# Neural-network predictions for materials that may not exist

Formula & Space group & Case & Functional & Defect formation enthalpy ΔH$_{f}$ [eV] \\
\hline
Li$_{3}$NbO$_{4}$ & Pmn2$_{1}$ & neutral vacant oxygen site, O-rich & ML-r²SCAN & 6.3 \\
Na$_{3}$TcN$_{3}$ & P2$_{1}$/c & neutral vacant sodium site, Na-rich & ML-r²SCAN & 1.5 \\
MgSiO$_{3}$ & P4$_{3}$2$_{1}$2 & neutral vacant oxygen site, O-rich & ML-r²SCAN & 6.0 \\
BaAg$_{2}$GeTe$_{4}$ & I$\bar{4}$2m & neutral vacant barium site, Ba-rich & ML-r²SCAN & 4.6 \\
LaTi$_{2}$C$_{3}$ & C2/m & neutral vacant carbon site, C-rich & ML-r²SCAN & -0.3 \\
Np$_{5}$Se$_{4}$ & C2/m & neutral vacant neptunium site, Np-rich & ML-r²SCAN & 0.7 \\
LaO$_{2}$ & C2/m & neutral vacant lanthanum site, La-rich & ML-r²SCAN & 13.0 \\
In$_{5}$As$_{3}$Te$_{3}$ & Pmm2 & neutral vacant indium site, In-rich & ML-r2SCAN+rVV10 & 2.3 \\
Lu5Be6Ga5 & Imm2 & neutral Ga vacancy, Ga-rich & ML-r²SCAN & 2.7 \\
ordered NiGe$_{0.75}$Si$_{0.25}$ & P2$_{1}$/m & neutral vacant silicon site, Si-rich & ML-r²SCAN & 1.8 \\
Ca3LaH9 & Cm & neutral La vacancy, La-rich & ML-r²SCAN & 5.6 \\
NbW$_{2}$O$_{8}$ & P2$_{1}$/m & neutral vacant tungsten site, W-rich & ML-r2SCAN+U & 5.1 \\
Sc$_{2}$PtGe & Amm2 & neutral vacant platinum site, Pt-rich & ML-r²SCAN & 2.7 \\
Al$_{4}$Si$_{2}$C$_{5}$ & R$\bar{3}$m & neutral vacant aluminum site, Al-rich & ML-r²SCAN & 4.1 \\
Ba$_{2}$HoTaO$_{6}$ & I4/m & neutral vacant oxygen site, O-rich & ML-HSE & 6.9 \\
Sr$_{2}$MgMoO$_{6}$ & Fm$\bar{3}$m & neutral vacant magnesium site, Mg-rich & ML-r²SCAN & 9.0 \\
YCoP & Pnma & neutral vacant phosphorus site, P-rich & ML-r²SCAN & 4.1 \\
Ag$_{3}$PS$_{4}$ & Pmn2$_{1}$ & neutral vacant sulfur site, S-rich & ML-r²SCAN & 1.4 \\
Co$_{2}$C & Pnnm & neutral vacant carbon site, C-rich & ML-r²SCAN & 0.2 \\
Ca5Pd2 & C2/c & neutral Pd vacancy, Pd-rich & ML-r²SCAN & 1.8 \\
Na9V5B2O16 & P-1 & neutral O vacancy, O-rich & ML-r2SCAN+U & 5.4 \\
InAsSe$_{3}$ & R3m & neutral vacant arsenic site, As-rich & ML-r2SCAN+rVV10 & 1.6 \\
Ag2GeS3 & Imm2 & neutral Ge vacancy, Ge-rich & ML-r²SCAN & 2.1 \\
HfZr$_{2}$C$_{3}$ & Immm & neutral vacant carbon site, C-rich & ML-r²SCAN & 1.0 \\